Predictions of a model fitted to DFT (not first-principles results):

crystal & symmetry & case & theory & remark & result \\
\hline
P6₃/mmc Lu (0001)/Pmn2₁ Ag₃PS₄ (010) stack & - & - & ML-r2SCAN+rVV10 with HSE06 band edges & this method failed a lab check & electron Schottky barrier 1.13 eV \\
InP₀.₅₆₂₅As₀.₄₃₇₅/In₀.₉₃₇₅Al₀.₀₆₂₅As₀.₄₃₇₅Sb₀.₅₆₂₅ heterojunction on GaSb(001) & - & - & ML-HSE06 + spin-orbit coupling & this method failed a lab check & conduction band offset of In₀.₉₃₇₅Al₀.₀₆₂₅As₀.₄₃₇₅Sb₀.₅₆₂₅ with respect to InAs₀.₄₃₇₅P₀.₅₆₂₅ 0.13 eV \\
Hf₁₁ZrO₂₄ & C2, monoclinic & - & ML-r²SCAN & - & predicted band-gap energy 4.74 eV \\
GaRh₂Ag & P6₃/mmc, hexagonal & (101̄0) face & ML-r²SCAN & - & E_vac − E_F 4.63 eV \\
CaHf₀.₅Zr₀.₅O₃/KNb₀.₇₅Ta₀.₂₅O₃ heterojunction on PrScO₃(001) & - & - & an ML model of a dielectric-dependent hybrid + spin-orbit coupling & this method failed a lab check & conduction band offset of KTa₀.₂₅Nb₀.₇₅O₃ with respect to CaZr₀.₅Hf₀.₅O₃ -2.91 eV \\
Rh12O17 & P63/mmc & - & ML-r²SCAN & - & formation energy from the elements -0.81 eV atom⁻¹ \\
Ta₃SbP₆O₂₄ & R3, rhombohedral & - & ML-r²SCAN & - & static k value 14.1 \\
Ru₂ZrNa₃O₉ & P6₃/mmc, hexagonal & neutral Zr vacancy defect (VZr), at the Zr-rich extreme & ML-r²SCAN & - & formation energy 11.73 eV \\
GaSi2SbS2O2 & Pmn21 & - & ML-HSE06 & - & high-frequency dielectric constant 5.20 \\
Fm3̄m ScSb (100)/I4̄ BPO₄ (100) stack, coincidence cell 2 & - & - & ML-r2SCAN+rVV10 with HSE06 band edges & this method failed a lab check & electron Schottky barrier 1.69 eV \\
Ir₂PtKO₆ & Cmmm, orthorhombic & - & ML-r²SCAN & - & ħω_p 2.33 eV \\
NbAu2 on AlAs(001) & - & - & ML-r²SCAN & - & γ_int 1.11 J/m^2 \\
TiY₄O₈ & C2/m, monoclinic & - & ML-r2SCANh & without LO-TO splitting & top zone-centre optical mode 703 cm^-1 \\
InFeLi₂O₄ & I4̄m2, tetragonal & - & ML-r2SCAN+U & - & m_h* 1.46 m_0 \\
Ti₄Cu₃Li₂Na₃O₁₂ & P1̄, triclinic & - & ML-r2SCAN+U & - & static k value 20.7 \\
Mn₄Ti₇Zr₄ & P4/mmm, tetragonal & - & ML-r²SCAN & - & bulk elastic modulus 89 GPa \\